Estimates, from a fitted model

Columns: ML-estimated band gap [eV]; ML-estimated formation enthalpy [eV atom⁻¹]
In1.9Ag0.07S2.93, 2.12, -0.72
Ba₄AgGa₄.₉₆Al₀.₀₄Se₁₂, 2.14, -1.35
CsSr4Fe2Sb3S14, 1.41, -1.13
Na₀.₀₄K₂.₉₆H₂LiTeO₆, 4.07, -1.68
Bi1 S1 Sb1 Se2, 0.71, -0.29
Br6 Pd1 Tl4, 1.54, -0.77
Tl₂HgSi₀.₂Ge₀.₈Te₄, 0.60, -0.22
Ca1 O9 Sb2 Sr3, 4.17, -2.70